Estimates for ideal, clean interfaces

According to surrogate r2SCAN+rVV10, tetragonal Ba$_4$Sb$_2$O(101) covered by hexagonal NiSb(10$\bar{1}$0) (remark: this method failed a lab check: work of separation) has an ideal work of separation of 0.98 J m⁻².
According to surrogate r2SCAN+rVV10, tetragonal Mo$_5$Si$_3$(100) covered by delafossite PtCoO$_2$(0001) has an ideal work of separation of 6.1 J m⁻².